Values estimated by a neural network (not calculations).

1. TlPbIrCl₆ (thallium lead iridium chloride) (P312): ML-r2SCAN+rVV10 shifted to the HSE06 gap real part of the refractive index at 589 nm with the electric field perpendicular to c 2.1
2. Sr₃MgO₄ (strontium magnesium oxide) (P4/mmm): ML-r2SCAN shifted to the HSE06 gap real part of the refractive index at 589 nm with the electric field perpendicular to c 1.9
3. K3BiAs2O6 (P-3m1): ML-r2SCAN shifted to the HSE06 gap real part of the refractive index at 589 nm with the electric field perpendicular to c 2.0
4. TeMnBi (P4/nmm): ML-r2SCAN+rVV10 shifted to the HSE06 gap real part of the refractive index at 589 nm with the electric field perpendicular to c 4.7
5. SrBi2TiO6 (R3): ML-r2SCAN+U shifted to the HSE06 gap real part of the refractive index at 589 nm with the electric field perpendicular to c 2.4
6. Zn₄Re₃TcF₂₄ (zinc rhenium technetium fluoride) (R-3): ML-r2SCAN shifted to the HSE06 gap real part of the refractive index at 589 nm with the electric field perpendicular to c 1.6
7. F13 Hf3 Nb1 O2 (P4mm): ML-r2SCAN shifted to the HSE06 gap real part of the refractive index at 589 nm with the electric field perpendicular to c 1.6
8. B2 La1 O6 Rb3 (P-3m1): ML-r2SCAN shifted to the HSE06 gap real part of the refractive index at 589 nm with the electric field perpendicular to c 1.7
9. As1 O3 Tl1 (P-42₁c): ML-r2SCAN shifted to the HSE06 gap real part of the refractive index at 589 nm with the electric field perpendicular to c 1.9
10. La3 Mg2 O14 Sb3 (R-3m): ML-r2SCAN shifted to the HSE06 gap real part of the refractive index at 589 nm with the electric field perpendicular to c 2.0
11. As2 Fr3 La1 O8 (P-3m1): ML-r2SCAN shifted to the HSE06 gap real part of the refractive index at 589 nm with the electric field perpendicular to c 1.7
12. BaCaMgBr₆ (barium calcium magnesium bromide) (P-31c): ML-r2SCAN+rVV10 shifted to the HSE06 gap real part of the refractive index at 589 nm with the electric field perpendicular to c 1.8
13. As1 Ca1 H1 (R3m): ML-r2SCAN+rVV10 shifted to the HSE06 gap real part of the refractive index at 589 nm with the electric field perpendicular to c 3.0
14. Mg₄ZnS₅ (magnesium zinc sulfide) (P3m1): ML-r2SCAN shifted to the HSE06 gap real part of the refractive index at 589 nm with the electric field perpendicular to c 2.1
15. K7O2I3 (I4/mmm): ML-r2SCAN+rVV10 shifted to the HSE06 gap real part of the refractive index at 589 nm with the electric field perpendicular to c 1.7
16. CsBa2Ga2F11 (I4/mmm): ML-r2SCAN shifted to the HSE06 gap real part of the refractive index at 589 nm with the electric field perpendicular to c 1.5